Machine-learning estimates, not calculations

Q: What does ML-predicted r2SCAN+rVV10 give for chalcopyrite CaGeN2 (110) covered by orthorhombic K2PtS2 (011)?
A: The work of separation W_sep is 0.5 J/m2.

Task: estimate the ML-predicted r2SCAN+rVV10 result for Pm-3m TbMg(100) on F-43m AlP(110) (remark: this method failed a lab check: work of separation).
Answer: work of separation W_sep 2.3 J/m2

Task: estimate the ML-predicted r2SCAN+rVV10 result for α-Ta (110) covered by Cu3Au-type NbIr3 (100).
Answer: work of separation W_sep 6.7 J/m2

Q: What does ML-predicted r2SCAN+rVV10 give for cubic TaN (100) covered by TiSi2 (001) [Fddd]?
A: The work of separation W_sep is 2.7 J/m2.

Q: What does ML-predicted r2SCAN+rVV10 give for cubic FeCo (110) covered by hexagonal Zr (10-11)?
A: The work of separation W_sep is 4.3 J/m2.

Q: What does ML-predicted r2SCAN+rVV10 give for tetragonal BiOBr (001) covered by tetragonal BaCu2O2 (001)?
A: The work of separation W_sep is 0.6 J/m2.

Task: estimate the ML-predicted r2SCAN+rVV10 result for CuAu-I-type MnPt (001) covered by α-W (110).
Answer: work of separation W_sep 4.7 J/m2

Task: estimate the ML-predicted r2SCAN+rVV10 result for trigonal Ac2O3 (0001) covered by cubic FeNi3 (110) (remark: this method failed a lab check: work of separation).
Answer: work of separation W_sep 2 J/m2

Task: estimate the ML-predicted r2SCAN+rVV10 result for tetragonal WO3 (001) covered by half-Heusler NbFeSb (100).
Answer: work of separation W_sep 1.4 J/m2

Q: What does ML-predicted r2SCAN+rVV10 give for face-centered cubic Pt (111) covered by L12 Ni3Si (100)?
A: The work of separation W_sep is 5 J/m2.

Q: What does ML-predicted r2SCAN+rVV10 give for rhombohedral CuInO2 (11-20) covered by cubic Ir (100) (remark: this method failed a lab check: work of separation)?
A: The work of separation W_sep is 2.1 J/m2.

Task: estimate the ML-predicted r2SCAN+rVV10 result for D0a Cu3Al (001) covered by hexagonal Pt2B (0001).
Answer: work of separation W_sep 3.8 J/m2

Task: estimate the ML-predicted r2SCAN+rVV10 result for P42/mnm Ti2N(110) on Pmmn Ag3Sn(100).
Answer: work of separation W_sep 3.1 J/m2

Task: estimate the ML-predicted r2SCAN+rVV10 result for F-43m InP(110) on Fm-3m Na2S(111).
Answer: work of separation W_sep 0.4 J/m2

Q: What does ML-predicted r2SCAN+rVV10 give for Fe2P-type Pd2Si (10-10) covered by hexagonal Mg (10-11)?
A: The work of separation W_sep is 2.6 J/m2.

Q: What does ML-predicted r2SCAN+rVV10 give for the Co (0001)/NaF (001) (rock salt structure) interface (remark: this method failed a lab check: a work of adhesion's change between two substrates)?
A: The work of separation W_sep is 0.4 J/m2.

Q: What does ML-predicted r2SCAN+rVV10 give for hexagonal LaGa2 (10-12) covered by hexagonal AuSn (10-10)?
A: The work of separation W_sep is 2.1 J/m2.

Q: What does ML-predicted r2SCAN+rVV10 give for L12 VRh3 (111) covered by face-centered cubic Pb (111)?
A: The work of separation W_sep is 2.6 J/m2.

Q: What does ML-predicted r2SCAN+rVV10 give for Pmmn CuTe(001) on I4/mmm Ba2ZnN2(001) (remark: this method failed a lab check: work of separation)?
A: The work of separation W_sep is 0.7 J/m2.

Task: estimate the ML-predicted r2SCAN+rVV10 result for cubic ZrOS (110) covered by face-centered cubic Pt (110) (remark: this method failed a lab check: work of separation).
Answer: work of separation W_sep 2 J/m2

Q: What does ML-predicted r2SCAN+rVV10 give for cubic SrTiO3 (100) covered by orthorhombic Cs2Se3 (010)?
A: The work of separation W_sep is 0.6 J/m2.

Task: estimate the ML-predicted r2SCAN+rVV10 result for tetragonal Sr4As2O (001) covered by tetragonal Cu2CdSnS4 (001).
Answer: work of separation W_sep 1 J/m2

Task: estimate the ML-predicted r2SCAN+rVV10 result for the Rh (001)/Ti-terminated Ti2AlC (0001) (211 MAX structure) interface (remark: this method has passed no lab check, and failed one on pairs that react).
Answer: work of separation W_sep 6.5 J/m2

Task: estimate the ML-predicted r2SCAN+rVV10 result for Cmcm CaTi2O4(001) on Fm-3m LaSe(100).
Answer: work of separation W_sep 1.1 J/m2

Task: estimate the ML-predicted r2SCAN+rVV10 result for hexagonal Ti2GaC (0001) covered by tetragonal WSi2 (001).
Answer: work of separation W_sep 4.8 J/m2

Q: What does ML-predicted r2SCAN+rVV10 give for P63/mmc Ta2AlC(0001) on I4/mmm MoSi2(101)?
A: The work of separation W_sep is 4.8 J/m2.

Task: estimate the ML-predicted r2SCAN+rVV10 result for kesterite-type Cu2ZnSnS4 (100) covered by fcc Cu (100) (remark: this method failed a lab check: work of separation).
Answer: work of separation W_sep 1.6 J/m2

Task: estimate the ML-predicted r2SCAN+rVV10 result for cubic ZrIr3 (111) covered by body-centered cubic Li (110).
Answer: work of separation W_sep 2.7 J/m2

Task: estimate the ML-predicted r2SCAN+rVV10 result for trigonal SrMg2N2 (0001) covered by orthorhombic Nb2C (201) (remark: this method failed a lab check: work of separation).
Answer: work of separation W_sep 2.6 J/m2

Q: What does ML-predicted r2SCAN+rVV10 give for tetragonal Zr9S2 (001) covered by NaCl-type LaBi (100)?
A: The work of separation W_sep is 1.8 J/m2.

Task: estimate the ML-predicted r2SCAN+rVV10 result for tetragonal CuAlS2 (110) covered by cubic ZrRu (100) (remark: this method failed a lab check: work of separation).
Answer: work of separation W_sep 2.3 J/m2

Task: estimate the ML-predicted r2SCAN+rVV10 result for tetragonal NbAs (101) covered by orthorhombic Zr2Se (010).
Answer: work of separation W_sep 3.3 J/m2